Estimates, from a fitted model

For each compound: ML-estimated shear modulus μ [GPa]; ML-estimated bulk modulus [GPa]
P63/mmc AlC4SiZr6 is 118 156
Be2ZrO4 is 107 189
EuPt5 is 81 179
Ni19P12 is 63 175
Cr2SnTm is 44.6 88
Be4CeS8Zn2 is 39.2 75
HoGe8Mo6 is 101 167
Pd2Sb2ZnZr is 38.1 101
CuHoP2 is 51 109
Ni3Te is 41.5 132
Mn0.976Co0.011Ca0.003Mg0.001CO3 is 47.7 112
CdSiZn is 37.0 69
AlCNi3 is 67 180
ordered K2Co3Si1.5Ge0.5O8 is 35.4 78
EuMn2As1.56P0.44 is 37.4 52
Pt0.02Te0.98Br2.87 is 6.1 10.7
I4/mcm W5GeB2 is 153 321
Ni2P2TiZn is 73 151
As2Cd4Se is 20.4 52
C4Li2MgSi3 is 74 118
Tb0.05Ir0.95F4 is 14.0 28.0
FSSb is 15.6 25.7
Eu2SrSb2 is 23.7 37.2
Yb0.9Eu0.1 is 10.5 16.2
pyrochlore O7Tb2Zr2 is 91 169
Nb0.04Ta0.96C0.98 is 221 345
Al6Pt is 55 112
AlF2 is 21.0 33.3
CSn is 97 139
As3Mn2NaSr is 24.5 40.6
As5H6 is 7.4 11.1
V1.8Pt0.2Al20.2 is 46.5 90